Estimated by a model fitted to DFT

4H-silicon carbide, fluorine at an interstitial site next to manganese at an interstitial site | ML-predicted HSE | Eb for F_{i}^{+1} + Mn_{i}^{+1} -> (F_{i}–Mn_{i})^{+2} (> 0 is attractive) 1.43 eV
monoclinic HfO2 (P21/c), C on O's site next to interstitial Na | surrogate HSE (remark: shallow levels aren't counted) | transition level (+5/+2) below Ec 3.07 eV